{"compound": "rhombohedral ZrFe3Ge", "space_group": "R-3m", "method": "ML-r²SCAN", "estimated bandgap energy [eV]": 0.0}
{"compound": "monoclinic CuH2S2O8", "space_group": "P21/c", "method": "ML-HSE06", "estimated bandgap energy [eV]": 4.2}